ML estimates for materials that may not exist (not simulated directly).

Q: What does ML-HSE06 hybrid DFT give for Ge0.4Te0.31Se0.29 glass (remark: a learned potential made the glass)?
A: The estimated energy gap excluding band tails is 1.50 eV.

Q: What does ML-r2SCAN meta-GGA give for amorphous Sb55La42Y3 oxynitride with 6% N (remark: a learned potential made the glass)?
A: The estimated band gap including tail states is 2.84 eV.

Task: estimate the ML-r2SCAN meta-GGA result for silicon tantalum yttrium oxynitride glass (Ta/(Si+Ta+Y) = 0.35, Y/(Si+Ta+Y) = 0.29, N/(N+O) = 0.28) (remark: a learned potential made the glass).
Answer: estimated band gap including tail states 2.93 eV

Q: What does ML-HSE06 hybrid DFT give for amorphous Ga6Si3Te67Se24 (remark: a learned potential made the glass)?
A: The estimated energy gap excluding band tails is 1.31 eV.

Q: What does ML-HSE06 hybrid DFT give for amorphous Si59La33Al8 oxide (remark: a learned potential made the glass)?
A: The estimated band gap including tail states is 5.77 eV.

Q: What does ML-r2SCAN+D3 give for Si0.37Sb0.24Ga0.18Ge0.12Se0.09 glass (remark: a learned potential made the glass)?
A: The estimated energy gap excluding band tails is 1.38 eV.

Q: What does ML-r2SCAN meta-GGA give for tantalum silicon aluminum oxynitride glass (Si/(Ta+Si+Al) = 0.36, Al/(Ta+Si+Al) = 0.18, N/(N+O) = 0.4) (remark: a learned potential made the glass)?
A: The estimated band gap including tail states is 2.47 eV.

Q: What does ML-HSE06 hybrid DFT give for amorphous Si80Al20 oxide (remark: a learned potential made the glass)?
A: The estimated band gap including tail states is 6.10 eV.

Task: estimate the ML-r2SCAN meta-GGA result for amorphous Si51Al30La19 oxynitride with 34% N (remark: a learned potential made the glass).
Answer: estimated band gap including tail states 3.20 eV

Q: What does ML-r2SCAN meta-GGA give for Al0.52Ta0.25La0.13Si0.1O1.8 glass (remark: a learned potential made the glass)?
A: The estimated band gap including tail states is 4.01 eV.

Q: What does ML-HSE06 hybrid DFT give for Ge0.63Mg0.29Ta0.08O1.75 glass (remark: a learned potential made the glass)?
A: The estimated band gap including tail states is 4.63 eV.

Task: estimate the ML-r2SCAN+D3 result for Te0.34Se0.33As0.14Sb0.14S0.05 glass (remark: a learned potential made the glass).
Answer: estimated energy gap excluding band tails 1.14 eV

Task: estimate the ML-r2SCAN meta-GGA result for amorphous Si52Sr29Y11Ti8 oxide (remark: a learned potential made the glass).
Answer: estimated band gap including tail states 3.55 eV

Q: What does ML-HSE06 hybrid DFT give for amorphous (SrO)<sub>0.573</sub>(Ta<sub>2</sub>O<sub>5</sub>)<sub>0.227</sub>(La<sub>2</sub>O<sub>3</sub>)<sub>0.107</sub>(GeO<sub>2</sub>)<sub>0.093</sub> (remark: a learned potential made the glass)?
A: The estimated band gap including tail states is 4.98 eV.

Q: What does ML-r2SCAN meta-GGA give for silicon magnesium scandium oxynitride glass (Mg/(Si+Mg+Sc) = 0.27, Sc/(Si+Mg+Sc) = 0.12, N/(N+O) = 0.22) (remark: a learned potential made the glass)?
A: The estimated band gap including tail states is 3.38 eV.

Q: What does ML-r2SCAN+D3 give for As0.58S0.33Sb0.09 glass (remark: a learned potential made the glass)?
A: The estimated energy gap excluding band tails is 1.52 eV.

Task: estimate the ML-HSE06 hybrid DFT result for Ge0.4Se0.29Si0.22Te0.09 glass (remark: a learned potential made the glass).
Answer: estimated energy gap excluding band tails 1.68 eV

Task: estimate the ML-HSE06 hybrid DFT result for silicon lanthanum oxynitride glass (La/(Si+La) = 0.13, N/(N+O) = 0.15) (remark: a learned potential made the glass).
Answer: estimated band gap including tail states 4.80 eV

Q: What does ML-r2SCAN+D3 give for Se0.57Si0.35Ga0.08 glass (remark: a learned potential made the glass)?
A: The estimated energy gap excluding band tails is 2.08 eV.

Q: What does ML-r2SCAN meta-GGA give for Si0.32Sc0.3Sr0.21Ti0.17O1.64 glass (remark: a learned potential made the glass)?
A: The estimated band gap including tail states is 3.56 eV.

Q: What does ML-HSE06 hybrid DFT give for S0.51Te0.23Sb0.15Ge0.11 glass (remark: a learned potential made the glass)?
A: The estimated energy gap excluding band tails is 1.91 eV.

Task: estimate the ML-HSE06 hybrid DFT result for Si0.74Al0.14Ti0.12O1.93 glass (remark: a learned potential made the glass).
Answer: estimated band gap including tail states 4.71 eV

Q: What does ML-HSE06 hybrid DFT give for silicon aluminum strontium oxynitride glass (Al/(Si+Al+Sr) = 0.35, Sr/(Si+Al+Sr) = 0.06, N/(N+O) = 0.07) (remark: a learned potential made the glass)?
A: The estimated band gap including tail states is 5.01 eV.

Q: What does ML-HSE06 hybrid DFT give for Sc0.62Sr0.33Si0.05O1.36 glass (remark: a learned potential made the glass)?
A: The estimated band gap including tail states is 4.85 eV.

Q: What does ML-HSE06 hybrid DFT give for Al0.84Sc0.16Ox glass (remark: a learned potential made the glass)?
A: The estimated band gap including tail states is 5.33 eV.

Task: estimate the ML-r2SCAN+D3 result for Si0.56As0.33Se0.11 glass (remark: a learned potential made the glass).
Answer: estimated energy gap excluding band tails 1.63 eV

Task: estimate the ML-r2SCAN+D3 result for S0.56Ge0.2As0.15Sb0.09 glass (remark: a learned potential made the glass).
Answer: estimated energy gap excluding band tails 2.00 eV

Q: What does ML-HSE06 hybrid DFT give for Ti0.48Si0.41Sc0.11O1.94 glass (remark: a learned potential made the glass)?
A: The estimated band gap including tail states is 4.34 eV.

Q: What does ML-r2SCAN meta-GGA give for Si0.65Ta0.27Ti0.08O2.14 glass (remark: a learned potential made the glass)?
A: The estimated band gap including tail states is 3.82 eV.

Task: estimate the ML-HSE06 hybrid DFT result for Si0.84Ga0.1Sb0.06 glass (remark: a learned potential made the glass).
Answer: estimated energy gap excluding band tails 1.94 eV

Task: estimate the ML-HSE06 hybrid DFT result for Se0.72Ge0.17Sb0.11 glass (remark: a learned potential made the glass).
Answer: estimated energy gap excluding band tails 2.14 eV

Task: estimate the ML-HSE06 hybrid DFT result for Se0.54As0.18Ge0.14S0.14 glass (remark: a learned potential made the glass).
Answer: estimated energy gap excluding band tails 2.45 eV